Q: What does ML-r2SCAN+rVV10 give for an orthorhombic strontium zirconate (010)/IGZO(11-20) junction?
A: The shortest interatomic distance across the interface is 1.96 Å.

Task: estimate the ML-r2SCAN+rVV10 result for a beryllium sulfide (110)/copper gallium diselenide (101) junction.
Answer: shortest interatomic distance across the interface 2.24 Å

Q: What does ML-r2SCAN+rVV10 give for a cubic tantalum nitride (100)/strontium titanate (110) junction?
A: The shortest interatomic distance across the interface is 1.95 Å.

Q: What does ML-r2SCAN+rVV10 give for a SiGe(110)/barium stannate (110) junction?
A: The shortest interatomic distance across the interface is 1.68 Å.